Surrogate-model predictions

{"formula": "PdCu3(111) on a Ti2AlN(0001) substrate", "xc": "surrogate r2SCAN+rVV10", "work of separation [J/m²]": 4.53}